These calculated values have been blurred a little, so none is exact.

Using approximate r2SCAN, we find that the (2+/+) charge transition level above the VBM for Si substituting for Al complexed with an O vacancy (Si<sub>Al</sub>–V<sub>O</sub>) in rhombohedral LaAlO<sub>3</sub> is 2.92 eV.
Our approximate HSE06 estimate of the association energy for neutral defects (> 0 is attractive) for Ga substituting for Al complexed with an O vacancy (Ga<sub>Al</sub>–V<sub>O</sub>) in alpha-Al<sub>2</sub>O<sub>3</sub> (R-3c) is about 1.76 eV.
Method: approximate r2SCAN; property: site energy when replacing silicon in the second atomic layer of Si<sub>0.75</sub>Ge<sub>0.25</sub>, with the main interface site taken as zero; structure: N_Ge or N_Si at the Si<sub>0.75</sub>Ge<sub>0.25</sub>/Si(001) interface (areal density 1.69 × 10¹⁴ cm⁻²) (remark: another sort of site lies lower; the alloy is an ordered stand-in; a nearly equal site gives another shift); value: 0.0 eV.
For B substituting for Si in plane 3 (site 1, 4 Si neighbors) at the a-Ti<sub>0.50</sub>Si<sub>0.50</sub>/Si interface, sample 16, the approximate r2SCAN (Ansatz, unrelaxed) impurity segregation energy from the bulk is -0.5 eV.
Within the approximate r2SCAN approximation, the association energy for H<sub>i</sub><sup>+</sup> + O<sub>i</sub><sup>0</sup> ⇌ (H<sub>i</sub>-O<sub>i</sub>)<sup>+</sup> (> 0 is attractive) for interstitial H next to interstitial O in zinc-blende SiGe (F-43m, an ordered alloy) takes the value about 0.51 eV.
Checked the approximate r2SCAN+rVV10 with HSE06 band edges valence band discontinuity ΔE<sub>v</sub> (positive if higher in ZrNI) for the HfNCl/ZrNI vdW heterojunction (remark: this method failed a lab check: barrier for holes) and got about 2.84 eV.
Approximate r2SCAN | the B-on-Al or B-on-Ga substitutional defect at the interface of Al<sub>0.25</sub>Ga<sub>0.75</sub>N on (0001) GaN (areal density 2.85 × 10¹⁴ cm⁻²) | energy relative to the main interface site (Ga site, third atomic layer of GaN) | about 0.09 eV
Based on approximate HSE06, the (+/0) charge transition level above the VBM for As on Si's site next to Be on Si's site in 4H-SiC (P63mc) (remark: at or just beyond a band edge in HSE06) is estimated at about -0.05 eV.
The (2+/+) charge transition level above the VBM that approximate HSE06 assigns to P substituting for C complexed with S substituting for C (P<sub>C</sub>–S<sub>C</sub>) in 4H-SiC is 2.08 eV.
Entry for InP/In0.25Al0.125Ga0.625As on InP(110): approximate HSE06 + SOC valence band discontinuity ΔE<sub>v</sub> (positive if higher in InP) = about -0.5 eV.
With exchange and correlation described by approximate HSE06, the ΔE<sub>seg</sub> (GaN bulk → interface) for interstitial Cu at the In<sub>0.25</sub>Ga<sub>0.75</sub>N/GaN(0001) interface (areal density 2.85 × 10¹⁴ cm⁻²) is about -0.4 eV.
The association energy for V<sub>C</sub><sup>+</sup> + V<sub>C</sub><sup>2+</sup> ⇌ (V<sub>C</sub>-V<sub>C</sub>)<sup>3+</sup> (> 0 is attractive) for a C vacancy complexed with a C vacancy (V<sub>C</sub>–V<sub>C</sub>) in 4H-SiC, according to approximate HSE06, is about 0.2 eV.
Here the association energy for Hf<sub>Ge</sub><sup>0</sup> + H<sub>i</sub><sup>-</sup> ⇌ (Hf<sub>Ge</sub>-H<sub>i</sub>)<sup>-</sup> (> 0 is attractive) for Hf substituting for Ge complexed with a H interstitial (Hf<sub>Ge</sub>–H<sub>i</sub>) in alpha-quartz GeO<sub>2</sub> (P3<sub>1</sub>21) (remark: the host may rearrange around Hf_Ge–H_i(-1); the host may rearrange around H_i(-1)) is given by approximate HSE06 as 0.4 eV.
For Bi(0001)/Hf-ended aluminium diboride-structured HfB<sub>2</sub>(0001), we find the approximate r2SCAN+rVV10 ideal work of separation to be about 1.9 J/m².
